Estimates, from a fitted model

# ML-estimated band gap [electron-volts]; ML-estimated room-temperature thermal conductivity [W/(m K)]
CdH3HfN3 2.79, 4.38
Sb0.82Bi0.18SI 1.74, 0.72
Cr4In0.94Ga0.06NiS8 0.90, 2.82
PbTe0.45Se0.35S0.18O0.02 0.35, 0.88
Rb0.75Na0.25CuZrSe3 0.94, 0.81
Sn0.93Al0.07O2 4.00, 43.1
ZnCu2Ge0.18Sn0.82Se4 1.04, 3.11
O6SrY2 4.55, 3.21
Cs(BiSe2)2 0.69, 0.491
FeGeTe 0.40, 5.6
Ba3ClInO2S2 3.37, 1.35
MnAg4Ge1.2Sb0.8S6 1.84, 0.286
K3Y2Te11P (Cc) 1.02, 0.69
Nb2O9Pb3Zn 3.24, 1.23
Ag4O3Rb2 2.14, 1.03
K3NaS8Sn3 2.70, 0.97
Ru0.96Ir0.04O2 0.58, 30.0
Br3KMg (P63/mmc, No. 194) 6.14, 0.82
Li0.3Na0.7AsSe2 1.70, 0.81
AsCuLiO4 3.03, 3.80
BiCrSe3 0.38, 1.00
SiC0.95O0.05 2.79, 121
GeIrLiS4 1.71, 2.93
AsCdInTe 0.68, 3.56
Rb2S4SnZn (Pc, No. 7) 2.94, 1.00
Ba4CoRe2S12 0.75, 0.95
Mn0.99Ni0.01O 3.80, 7.9
Be2O22SeTl2V8 1.75, 1.65
Bi2Br9K3 2.63, 0.331
K0.05Rb2.95Sb 1.02, 0.60
AgLaOTe 2.26, 1.68
Cl14FeNSb2 2.32, 1.01